According to ML-r²SCAN, Cs4Ge3O5 (C2/c) has a C66 of 10.4 GPa. According to ML-r²SCAN, AgGa<sub>2</sub>LaPt (P4/nmm) has a C66 of 16.5 GPa. At the ML-r²SCAN level, AgAlBaMg<sub>2</sub> (I4mm) shows a C66 of 13.2 GPa. According to ML-r²SCAN, Ir<sub>4</sub>MoPt<sub>3</sub> (I4/mmm) has a C66 of 189.1 GPa. According to ML-r2SCAN+U, B<sub>2</sub>CoMg<sub>2</sub>O<sub>6</sub> (P2<sub>1</sub>/c) has a C66 of 74.7 GPa. At the ML-r²SCAN level, Mg2Pd8Sb (C2/m) shows a C66 of 59.6 GPa. According to ML-r²SCAN, Ca3Sc3Co2Cu2Pt2 (C2/m) has a C66 of 33.3 GPa. At the ML-r²SCAN level, Hf<sub>5</sub>Rh<sub>3</sub> (P4/mmm) shows a C66 of 66.8 GPa. According to ML-r2SCAN+U, H<sub>2</sub>P<sub>3</sub>SbSe<sub>10</sub> (P2<sub>1</sub>/c) has a C66 of 6.5 GPa. According to ML-r²SCAN, Fe<sub>4</sub>RuTi<sub>3</sub> (P4/mmm) has a C66 of 74.7 GPa. According to ML-r²SCAN, Ca<sub>3</sub>Cd<sub>2</sub>I<sub>2</sub>O<sub>4</sub> (I4/mmm) has a C66 of 61.3 GPa. According to ML-r²SCAN, GaO5Al4 (P4/mmm) has a C66 of 103.0 GPa.